Estimated by a model fitted to DFT

face-centered cubic Rh(111) with a cubic Yb(111) overlayer | estimated r²SCAN+rVV10 | work of separation 3.7 J m⁻²
orthorhombic Si2N2O(110) with an orthorhombic InS(010) overlayer | estimated r²SCAN+rVV10 | work of separation 1.4 J m⁻²
cubic BaSnO3(110) with a chalcopyrite CuAlTe2(001) overlayer | estimated r²SCAN+rVV10 | work of separation 1.5 J m⁻²
tetragonal KInTe2(110) with an orthorhombic NbB(010) overlayer | estimated r²SCAN+rVV10 (remark: this method failed a lab check: work of separation) | work of separation 2.1 J m⁻²